Output of a DFT surrogate for real and hypothetical materials (not calculations):

- Nd2TiGe2CN2O8 (space group P-1): ML-r²SCAN high-frequency relative permittivity 4.1